Estimated by a model fitted to DFT

According to ML-r²SCAN+rVV10, AuZn(100) on a CaAg(001) substrate has a W_sep of 2.31 J/m^2.
According to ML-r²SCAN+rVV10, scandium diboride (112̄0) on a zinc fluoride (101) substrate (remark: this method failed a lab check: work of separation) has a W_sep of 2.23 J/m^2.
According to ML-r²SCAN+rVV10, AgIn₅Se₈(001) on a potassium magnesium hydride (110) substrate has a W_sep of 0.46 J/m^2.
According to ML-r²SCAN+rVV10, Zr₅Te₄(100) on a RbErO₂(101̄4) substrate (remark: this method failed a lab check: work of separation) has a W_sep of 0.52 J/m^2.
According to ML-r²SCAN+rVV10, TbMg(100) on a Zr₃AlN(021) substrate has a W_sep of 2.78 J/m^2.
According to ML-r²SCAN+rVV10, Nb₃S₄(101̄0) on a PdGa(100) substrate has a W_sep of 1.59 J/m^2.
At the ML-r²SCAN+rVV10 level, hexagonal niobium nitride (101̄1) on a Ti₂AlN(0001) substrate shows a W_sep of 3.96 J/m^2.
According to ML-r²SCAN+rVV10, ThNi₂(101̄0) on a SmRh(111) substrate has a W_sep of 3.85 J/m^2.
According to ML-r²SCAN+rVV10, Fm-3m YSb(100) on F-43m DyNiSb(100) (remark: this method failed a lab check: work of separation) has a W_sep of 1.87 J/m^2.
At the ML-r²SCAN+rVV10 level, TmTl(111) on a ruthenium(101̄1) substrate shows a W_sep of 3.45 J/m^2.
At the ML-r²SCAN+rVV10 level, Im-3m Ir3Ge7(110) on Fm-3m NaH(100) (remark: this method failed a lab check: work of separation) shows a W_sep of 0.9 J/m^2.
According to ML-r²SCAN+rVV10, nickel(II) sulfide (101̄1) on a tungsten carbide (101̄1) substrate has a W_sep of 3.18 J/m^2.
At the ML-r²SCAN+rVV10 level, dimolybdenum carbide (010) on a rhodium(111) substrate shows a W_sep of 5.12 J/m^2.
According to ML-r²SCAN+rVV10, divanadium carbide (010) on a ruthenium dioxide (100) substrate has a W_sep of 4.93 J/m^2.
At the ML-r²SCAN+rVV10 level, pentamolybdenum trisilicide (100) on an indium disilicate (010) substrate (remark: this method failed a lab check: work of separation) shows a W_sep of 2.78 J/m^2.
According to ML-r²SCAN+rVV10, praseodymium hexaboride (111) on a silica(110) [I4̄2d] substrate (remark: this method failed a lab check: work of separation) has a W_sep of 1.42 J/m^2.
At the ML-r²SCAN+rVV10 level, nickel monosilicide (011) on a magnesium metavanadate (001) substrate (remark: this method failed a lab check: work of separation) shows a W_sep of 1.09 J/m^2.
According to ML-r²SCAN+rVV10, I4/mmm Ca4P2O(001) on Pm-3m TlBr(100) has a W_sep of 0.46 J/m^2.
According to ML-r²SCAN+rVV10, Ba₃Nb₂O₈(011̄2) on a SrP(101̄0) substrate has a W_sep of 1.04 J/m^2.
At the ML-r²SCAN+rVV10 level, platinum diselenide (0001) on a selenium(101̄0) substrate (remark: this method failed a lab check: work of separation) shows a W_sep of 0.29 J/m^2.
According to ML-r²SCAN+rVV10, tantalum phosphide (001) on a Ta₃I₇(001) substrate (remark: this method failed a lab check: work of separation) has a W_sep of 1.14 J/m^2.
According to ML-r²SCAN+rVV10, HfMo₂(100) on a cobalt monogermanide (100) substrate has a W_sep of 4.79 J/m^2.
According to ML-r²SCAN+rVV10, Y₆WO₁₂(011̄2) on a potassium peroxide (110) substrate has a W_sep of 1.16 J/m^2.
At the ML-r²SCAN+rVV10 level, calcium sulfate (100) on a lanthanum oxytelluride (101) substrate shows a W_sep of 0.54 J/m^2.